# Values estimated by a neural network for possibly hypothetical materials

InAs0.0625P0.9375/In0.1875Al0.8125As0.5Sb0.5 on In0.269Ga0.731As(110) by ML-HSE06 with spin–orbit coupling (remark: this method failed a lab check) → hole barrier from the first layer into the second -0.56 eV